Learned estimates of DFT results for real and hypothetical materials.

crystal & symmetry & case & theory & remark & result \\
\hline
Pb$_{5}$SnO$_{8}$ & P3m1, trigonal & - & ML-DFT (r2SCAN) & - & formation energy -1.30 eV per atom \\
melt-quenched amorphous Ge$_{0.94}$Hf$_{0.06}$O$_{2}$ & - & - & ML-r²SCAN+rVV10 & a learned potential made the glass & formation energy -1.82 eV/atom \\
LiAlSiO$_{4}$ & I$\bar{4}$, tetragonal & - & ML-DFT (r2SCAN) & without LO-TO splitting & highest zone-center phonon 1000 cm⁻¹ \\
CaMgTiO$_{4}$ & Pnma, orthorhombic & neutral oxygen monovacancy (VO), O-rich & ML-r²SCAN+U & - & formation energy 6.43 eV \\
a-Zr$_{0.72}$Nb$_{0.12}$Y$_{0.1}$La$_{0.06}$ & - & - & ML-DFT (r2SCAN) & a learned potential made the glass; the modulus is about 15% above a fully relaxed glass's & Young's modulus 55 GPa \\
Sc2Ni4H & R3m & - & ML-DFT (r2SCAN) & - & shear modulus 63 GPa \\
BaTa$_{2}$O$_{6}$ & Ibam, orthorhombic & at 300 K & ML-DFT (r2SCAN) & - & isotopically pure lattice thermal conductivity 3.6 W/(m K) \\
Ir(111)/TiO2-terminated SrTiO$_{3}$(001) interface & - & - & ML-r²SCAN+rVV10 & this method failed a lab check & work of separation 1.50 J/m² \\